Values estimated by a neural network for possibly hypothetical materials (not simulated directly)

| Formula | Symmetry | Case | Theory | Remark | Result |
|---|---|---|---|---|---|
| LaYAl2O6 | Imm2 | substitutional Zn impurity at the La site (Zn_La) | ML-HSE06 | further charges may be stable | transition level above valence band (0/-1) 0.58 eV |
| NbMo4Ir5 | P2 | - | ML-r²SCAN | - | predicted band gap 0.00 eV |
| amorphous Si59Mo16Mg14Ti11 oxynitride with 34% N | - | - | ML-r2SCAN with HSE06's shift | a learned potential made the glass; this method failed a lab check | predicted Tauc gap 3.54 eV |
| cobalt monosilicide (110) (P2_13) on a CaAgAs (10-10) (P-62m) substrate | - | - | ML-r2SCAN+rVV10 | this method failed a lab check | work of separation 2.06 J/m² |